Machine-learning estimates, not calculations

formula  method  remark  work of separation [J/m²]
WN(0001) [P-6m2] on top of SnWO4(010) [Pnna]  ML-predicted r²SCAN+rVV10  this method failed a lab check: work of separation  1.45
Pt(111) [Fm-3m] on top of Ag(100) [Fm-3m]  ML-predicted r²SCAN+rVV10  -  3.08
Ti2InN(0001) [P63/mmc] on top of Co2FeSi(111) [Fm-3m]  ML-predicted r²SCAN+rVV10  -  5.3
Cr2AlC(0001) [P63/mmc] on top of Nb3B2(110) [P4/mbm]  ML-predicted r²SCAN+rVV10  -  5.24
Bi2OS2(001) [P4/nmm] on top of CaSnO3(010) [Pnma]  ML-predicted r²SCAN+rVV10  -  1.28
P4/mbm Ta3B2(100) on P4/mbm Mo3B2(100)  ML-predicted r²SCAN+rVV10  -  7.57
P6/mmm ThIr5(11-21) on I-4 Ni3P(101)  ML-predicted r²SCAN+rVV10  -  4.18
Sr2Si(010) [Pnma] on top of Y2SiO5(11-1) [C2/c]  ML-predicted r²SCAN+rVV10  -  1.46